# Predictions of a model fitted to DFT for real and hypothetical materials

body-centered cubic titanium, dilute solid solution of scandium by ML-r2SCAN => heat of solution with respect to the pure elemental solute 0.56 eV
Ti5NiSb2 (I4/mcm), Ni migration by the vacancy mechanism, path: the easiest by ML-r2SCAN on a learned potential's paths => activation energy for migration 1.73 eV
MgSn(LaO3)2 (R-3), vacancy on the La sublattice by ML-r2SCAN with HSE06 band edges (remark: further charges may be stable) => (0/-) defect level above the top of the valence band 0.99 eV
Cu15Si4 (I-43d), (110) facet by ML-RPBE => adsorption energy of atomic hydrogen at the GGA-RPBE level -0.22 eV
TiSnAs (P4/nmm) by ML-r2SCAN => resistivity ρ at 300 K 28.8 μΩ·cm
Y8MnIn3 (P63mc) by ML-r2SCAN => plasma energy 1.08 eV
Rb5HoU4Se12S4 (P-43n) by ML-r2SCAN => hole effective mass mh* 1.51 mₑ
Ta5V10Zn24B12 (Pm) by ML-r2SCAN => modulus of elasticity in shear 94 GPa